amorphous Co0.78Hf0.09Ba0.07Ta0.06
functional: ML-r2SCAN
remark: a learned potential made the glass
density: 9.5 g/cm³

amorphous Hf0.87Si0.08Sc0.05O1.975
functional: ML-r2SCAN+rVV10
remark: a learned potential made the glass
density: 8.7 g/cm³

amorphous Ag0.76Ge0.04Te0.07S0.13
functional: ML-r2SCAN+rVV10
remark: a learned potential made the glass
density: 8.2 g/cm³

amorphous Al68Ba13Zr11Si8 oxide
functional: ML-r2SCAN+rVV10
remark: a learned potential made the glass
density: 3.7 g/cm³